Surrogate-model predictions

1. HfSiO4 (space group I41/amd), C_Hf-N_O pair: surrogate HSE06 (remark: shallow levels aren't counted) ε(-3/-5) above the valence band maximum 6.91 eV